# Values estimated by a neural network (not calculations)

[ML-r2SCAN] GdSi2 on InP(110): interfacial energy γ = -0.38 J/m2